Estimates, from a fitted model

# ML-estimated highest phonon frequency [THz]; ML-estimated volume per atom [Å³]; ML-estimated coefficient of thermal expansion [ppm/°C]; ML-estimated enthalpy of formation [eV/at.]
Re2CoMn4Na2O16 | 25.9, 12.07, 12.9, -1.87
SnSc3I5S3 | 10.5, 30.9, 18.0, -1.46
Te0.9Bi0.1O2 | 23.7, 14.98, 15.6, -1.12
TmSnIr [Pnma] | 6.42, 20.4, 11.0, -0.88
Mn0.55Cd2.45TeO6 | 21.5, 12.56, 10.4, -1.47
FH4BrO4 [I41/a] | 78.4, 11.18, 42.5, -0.47
Mg2As0.19P1.81O7 | 36.7, 10.97, 7.8, -2.83
NdFe3B4S12 | 25.8, 17.62, 11.5, -0.83
Sr5Ge2O9 | 24.3, 15.06, 12.3, -2.89
PdNiO2 [R-3m] | 19.3, 10.56, 7.8, -0.98
Mg2As2S7 | 13.9, 22.4, 13.3, -0.65
Re2Cd2S7 | 12.5, 20.3, 7.2, -0.53
Bi2Se2S | 6.42, 27.6, 14.9, -0.32
Pd3Ni2Mn3O8 | 17.2, 10.90, 8.7, -1.36
BiSbTeO2 | 12.5, 20.0, 17.3, -0.97
Ag2Cu2SrO4 | 17.9, 13.94, 12.7, -1.07
Cs2SnF6 (cesium hexafluorostannate(IV)) [Fm-3m] | 16.9, 20.1, 30.2, -2.97
Hf0.94Ti1.06O4 | 24.6, 11.17, 6.1, -3.51
Eu2Te2O7 | 21.5, 14.84, 10.8, -2.33
Cu2TeS3 | 11.0, 19.85, 12.6, -0.19
Hf0.18Zr0.82SiO4 | 30.5, 10.95, 3.3, -3.53
BaLaScO4 | 19.3, 15.59, 10.6, -3.66
HoAsS4 | 13.1, 23.2, 11.3, -1.00
PdNaN2 | 30.7, 12.69, 16.7, 0.05